Machine-learning estimates, not calculations

When Sn(100)/corundum-type In2O3(11−20) is calculated with surrogate r²SCAN+rVV10 (remark: this method failed a lab check: a work of adhesion's change between two substrates), the work of separation W_sep is 0.92 J m⁻².
When the Pt(111) (Fm-3m)/NiSi(011) (Pnma) interface is calculated with surrogate r²SCAN+rVV10, the work of separation W_sep is 4.05 J m⁻².